A fitted model's guesses (not first-principles results):

ML-r²SCAN run on orthorhombic Tl3PaO4 (#65) finished: average electron effective mass = 0.61 m₀
ML-r2SCAN+rVV10 with HSE06 band edges run on Immm Na2PtO2(001) on P63/mmc InSe(0001), fit 2 finished: hole barrier from the film into the substrate = 0.65 eV
ML-HSE06 run on (101) orthorhombic Li2FeSiS4 surface (#31), from the bulk band edges finished: IP = 5.92 eV
ML-r²SCAN run on (100) tetragonal Ca2NiSbN surface (#123) finished: E_vac − EF = 2.81 eV
ML-r2SCAN+rVV10 run on monoclinic ordered Si0.5Sn0.5Cl4 (#14) finished: bulk modulus B = 9.1 GPa
ML-r2SCAN+rVV10 run on F-43m VFeSb(110) on Pnnm RuSb2(110) (remark: this method failed a lab check) finished: work of separation W_sep = 2.27 J/m2
an ML model of a dielectric-dependent hybrid + spin-orbit coupling run on PbZr0.5Hf0.5O3/CaHfO3 heterojunction, coherently strained to (001)-oriented Ca0.5Ba0.5GeO3 (remark: this method failed a lab check) finished: electron barrier from the first layer into the second layer = 2.53 eV
an ML model of a dielectric-dependent hybrid + spin-orbit coupling run on Ba0.5Pb0.5Zr0.5Ge0.5O3/K0.5Ag0.5Ta0.5Sb0.5O3 heterojunction, coherently strained to (001)-oriented SrTiO3 (remark: this method failed a lab check) finished: electron barrier from the first layer into the second layer = -0.22 eV
ML-DD-RSH-CAM with spin-orbit coupling run on monoclinic Li3LaI6 (#12) finished: estimated VBM–CBM gap = 4.86 eV
an ML model of a dielectric-dependent hybrid + spin-orbit coupling run on KTa0.25Nb0.75O3/YSc0.5Lu0.5O3 heterojunction, coherently strained to (001)-oriented LaGaO3 (remark: this method failed a lab check) finished: electron barrier from the first layer into the second layer = 3.95 eV
ML-r²SCAN run on (10-2) monoclinic Pd4Ag2Ga5 surface (#10) finished: E_vac − EF = 4.53 eV
ML-r2SCAN+rVV10 with HSE06 band edges run on As2Se3 (C2/m), Sn on As's site, in the growth that favours it most (remark: further charges may be stable) finished: formation energy with the Fermi level at midgap = 0.41 eV
ML-r2SCAN+rVV10 with HSE06 band edges run on Pd(111) on matlockite-type LaOCl(001) finished: Schottky barrier to the conduction band = 2.24 eV
ML-r²SCAN run on amorphous Si67Hf23Y10 oxide (remark: a learned potential made the glass) finished: static relative permittivity εr = 7.11
ML-r2SCAN+rVV10 run on Pnma Ca2Si(001) on Pnma GdAlO3(001) (remark: this method failed a lab check) finished: work of separation W_sep = 1.41 J/m2
ML-HSE06 run on (105) tetragonal KBa2AcF8 surface (#119), from the bulk band edges finished: IP = 8.79 eV